Estimated by a model fitted to DFT

rutile titanium(IV) oxide, yttrium dopant on a titanium site next to a gallium dopant on a titanium site / estimated HSE (remark: shallow levels aren't counted) / (+/0) level relative to the valence band maximum: 0.32 eV
zinc-blende SiGe (space group F-43m), Cr on Si's site next to F on Si's site, an ordered alloy / ML-HSE / pairing energy (isolated defects minus complex) for Cr_Si^0 + F_Si^+ ⇌ (Cr_Si–F_Si)^+: 0.56 eV
GaN (gallium mononitride), yttrium dopant on a gallium site next to a germanium dopant on a gallium site / ML-predicted HSE / pairing energy (isolated defects minus complex) for neutral pair from neutral constituents: 0.06 eV
corundum aluminium oxide (space group No. 167), oxygen-vacancy-assisted migration of oxygen-site sulfur, charge state -2 / ML-HSE / migration barrier: 5.24 eV
3C-carborundum (space group No. 216), carbon-vacancy-assisted migration of carbon-site lithium, charge state -2 / estimated r²SCAN / migration barrier: 4.54 eV
InP (indium monophosphide), niobium dopant on an indium site next to an iron dopant on an indium site / surrogate HSE / pairing energy (isolated defects minus complex) for Fe_In^0 + Nb_In^2+ ⇌ (Fe_In–Nb_In)^2+: 0.06 eV
rutile tin(IV) oxide, silicon dopant on a tin site next to a magnesium dopant on a tin site / surrogate HSE (remark: shallow levels aren't counted) / (-/2-) level relative to the valence band maximum: 1.64 eV
HfZrO4 (space group Pc), B on Zr's site next to a vacancy of Zr, an ordered alloy / surrogate HSE / pairing energy (isolated defects minus complex) for neutral pair from neutral constituents: 1.21 eV